{"formula": "Zn5Ti6Ba2", "sg": "P-4, no. 81", "xc": "ML-DFT-r2SCAN", "incompressibility [GPa]": 56}
{"formula": "P21/m ZrTe3(10-1) on I41/a NbO2(100)", "xc": "ML-r2SCAN+rVV10", "remark": "this method failed a lab check", "work per unit area to separate the interface into two free surfaces [J/m2]": 0.6}
{"formula": "Ca2SrY9", "sg": "P4332, no. 212", "xc": "ML-DFT-r2SCAN", "E_f [eV atom⁻¹]": 0.1}
{"formula": "C18H28Mn4N4O10Se2Zn", "sg": "P-1, no. 2", "case": "(010)-oriented surface, from the bulk band edges", "xc": "ML-r2SCAN+rVV10", "valence band maximum below the vacuum level [eV]": 4.6}
{"formula": "W3Zn3Al4ScO18", "sg": "Pc, no. 7", "xc": "ML-DFT-r2SCAN", "predicted energy gap [eV]": 0.8}
{"formula": "SnGeSi2", "sg": "Pna21", "case": "(011) surface", "xc": "ML-DFT-r2SCAN", "E_surf [J/m2]": 1.0}
{"formula": "Rh2RuPdBi2", "sg": "I-42d", "xc": "ML-DFT-r2SCAN", "modulus of rigidity [GPa]": 38}
{"formula": "β-AlInxGa1−xO3 (x = 0.25)/β-AlGaO3, strained to β-Al0.5Ga1.5O3 (−201)", "xc": "an ML model of a dielectric-dependent hybrid + spin-orbit coupling", "remark": "this method failed a lab check", "valence band offset E_v(β-AlIn0.25Ga0.75O3) − E_v(β-AlGaO3) [eV]": 0.2}
{"formula": "amorphous Si47B36Al17 oxynitride with 31% N", "xc": "ML-r2SCAN+rVV10", "remark": "a learned potential made the glass", "Young's modulus E [GPa]": 98}
{"formula": "a-Al2O3 with a crystalline IrSi metal gate", "xc": "ML-DFT-r2SCAN", "remark": "a learned potential made the glass", "unrelaxed work of adhesion [J/m2]": 1.8}
{"formula": "Mn3Al6Cu10Ir9", "sg": "C2/m", "case": "(101) surface", "xc": "ML-DFT-r2SCAN", "E_surf [J/m2]": 2.1}
{"formula": "Lu2SrO4", "sg": "Pnma, no. 62", "case": "Lu_Sr center, under the most favorable growth conditions for the defect", "xc": "ML-r2SCAN with HSE06 band edges", "remark": "further charges may be stable", "formation energy with the Fermi level at midgap [eV]": -0.3}
{"formula": "Zr3AlS3", "sg": "P21/m, no. 11", "case": "(001)-oriented surface", "xc": "ML-DFT-r2SCAN", "vacuum work function [eV]": 4.4}
{"formula": "melt-quenched amorphous Ge6Se35Si44Te15", "xc": "ML-r2SCAN+D3", "remark": "a learned potential made the glass", "formation energy per atom (ΔE_f) [eV atom⁻¹]": -0.2}
{"formula": "I4/mmm Pt2Si(112) on C2/c Bi2Se3O10(110)", "xc": "ML-r2SCAN+rVV10 with HSE06 band edges", "remark": "this method failed a lab check", "Schottky barrier height for electrons [eV]": 1.7}
{"formula": "Pnnm Pd2B(010) on P63/mmc MoTe2(0001)", "xc": "ML-r2SCAN+rVV10", "remark": "this method failed a lab check", "work per unit area to separate the interface into two free surfaces [J/m2]": 0.9}
{"formula": "Li4Al20O31", "sg": "P1", "xc": "ML-DFT-r2SCAN", "E_f [eV atom⁻¹]": -3.1}
{"formula": "Zn4Au3PtLa2", "sg": "P-4m2, no. 115", "xc": "ML-DFT-r2SCAN", "plasma energy [eV]": 4.4}
{"formula": "Ti9Al", "sg": "P4/m, no. 83", "case": "(211)-oriented surface", "xc": "ML-DFT-r2SCAN", "vacuum work function [eV]": 3.8}
{"formula": "Hf2Cu in contact with 4H-SiC(000-1)", "xc": "ML-r2SCAN with HSE06 band edges", "remark": "this method failed a lab check", "Schottky barrier height for electrons [eV]": 1.0}
{"formula": "Ta2SbS10", "sg": "P21212, no. 18", "case": "V_Ta (q = 0) center, Ta-rich limit", "xc": "ML-r2SCAN+rVV10", "defect formation energy [eV]": 5.6}
{"formula": "InAs1−xPx (x = 0.375)/InAs, strained to In0.125Al0.875Sb (001)", "xc": "ML-HSE06 + spin-orbit coupling", "remark": "this method failed a lab check", "valence band offset E_v(InAs0.625P0.375) − E_v(InAs) [eV]": -0.1}
{"formula": "Mg(0001) on WO3(−101) (monoclinic tungsten trioxide structure)", "xc": "ML-r2SCAN+rVV10", "remark": "this method failed a lab check", "reversible work per unit area to separate the interface into two free surfaces [J/m2]": 1.9}
{"formula": "Ag3PSe2Te2", "sg": "C2, no. 5", "case": "temperature: 300", "xc": "ML-DFT-r2SCAN", "isotopically pure average lattice thermal conductivity at room temperature (r2SCAN, BTE) [W m⁻¹ K⁻¹]": 0.32}
{"formula": "cubic TiCoSb(110)/triclinic In4Sn3O12(001) interface, fit 2", "xc": "ML-r2SCAN+rVV10 with HSE06 band edges", "valence band offset E_v(TiCoSb) − E_v(In4Sn3O12) [eV]": 2.7}
{"formula": "Ac3YNa4O8", "sg": "R-3m, no. 166", "xc": "ML-DFT-r2SCAN", "predicted energy gap [eV]": 3.7}
{"formula": "Ag(001) on Ca-ended CaZrO3(010) (orthorhombic perovskite type)", "xc": "ML-r2SCAN+rVV10 with HSE06 band edges", "Schottky barrier height for electrons [eV]": 2.4}
{"formula": "CuAgY2O4", "sg": "P-1, no. 2", "xc": "ML-DFT-HSE06", "high-frequency dielectric constant ε_∞": 4.2}
{"formula": "single-layer arsenene in contact with Re(0001)", "xc": "ML-r2SCAN+rVV10", "rigid work of separation [J/m2]": 1.7}
{"formula": "W2AlRbO8", "sg": "P-3m1, no. 164", "xc": "ML-HSE06 with spin-orbit coupling where it matters, over all directions", "electron effective mass m* [mₑ]": 4}
{"formula": "CaGe2Se3", "sg": "P-3m1, no. 164", "xc": "ML-r2SCAN+rVV10", "incompressibility [GPa]": 60}
{"formula": "In0.375Ga0.625As0.4375Sb0.5625/InxGa1−xAs (x = 0.9375), strained to In0.75Al0.25As (001)", "xc": "ML-HSE06 + spin-orbit coupling", "remark": "this method failed a lab check", "conduction band offset E_c(In0.9375Ga0.0625As) − E_c(In0.375Ga0.625As0.4375Sb0.5625) [eV]": -0.5}